A fitted model's guesses for known or invented materials (not calculations).

Al2SeTe3Zn [P1] by ML-r2SCAN+rVV10 (remark: without LO-TO splitting) → top zone-centre optical mode 347 cm^-1